Machine-learning estimates for known or invented materials.

formula & symmetry & system & method & remark & result \\
\hline
Fe$_7$Ti$_6$ & R-3m, No. 166 & - & ML-r2SCAN+rVV10, from the Fermi surface & - & average plasma frequency ω$_p$ 2.82 eV \\
amorphous Ge34Sb11Si12Te31Se12 & - & - & ML-r2SCAN+D3 & a learned potential made the glass & formation energy per atom 0.03 eV atom⁻¹ \\
Au$_3$Fe$_2$Ga$_7$Al$_5$ & Cmc2$_1$, No. 36 & - & ML-HSEsol & without LO-TO splitting & highest optical phonon frequency at Γ 354 cm^-1 \\
Cd$_5$Ag$_2$O$_5$ & Amm2, No. 38 & - & ML-r²SCAN & - & bulk modulus K 97 GPa \\
F-43m BAs(110) on Pmc21 InGaN2(110) [wurtzite (10-10)] & - & - & ML-r2SCAN+rVV10 with HSE06 band edges & - & valence band offset ΔE$_v$ (positive if lower in the substrate) 1.43 eV \\
Li$_2$O(111) [Fm-3m]/SiO$_2$(10-10) [P3$_2$21] heterointerface & - & - & ML-r2SCAN+rVV10 with HSE06 band edges & - & valence band offset ΔE$_v$ (positive if lower in the substrate) 1.84 eV \\
PuBaLiO$_5$ & C2/c, No. 15 & - & ML-r2SCAN+U & without LO-TO splitting & highest optical phonon frequency at Γ 787 cm^-1 \\
MnF$_2$(110) [P4$_2$/mnm]/Ag$_2$SO$_4$(001) [Fddd] heterointerface & - & - & ML-r2SCAN+rVV10 with HSE06 band edges & - & valence band offset ΔE$_v$ (positive if lower in the substrate) 0.00 eV \\
chalcopyrite SnBeP$_2$ & - & $\mathrm{Ti_{Sn}}$ & an ML model of the study of a defect (r2SCAN, against HSE06's band edges, with one trapped carrier's self-interaction removed) & further charges may be stable & E$_{form}$ (mid-gap Fermi level, growth conditions favoring the defect) 1.54 eV \\
amorphous Al45Ni35Nb20 oxide & - & - & ML-r2SCAN+rVV10 & a learned potential made the glass & Young's modulus 121 GPa \\
Ni$_2$In deposited on AlGaSb$_2$(110) & - & - & ML-r2SCAN with HSE06 band edges & this method failed a lab check & E$_c$ − E$_F$ at the interface 0.45 eV \\
SnTeS glass (atomic ratio Sn:Te:S = 7:74:19) & - & - & ML-r2SCAN+rVV10 & a learned potential made the glass & volumetric mass density 5.34 g/cc \\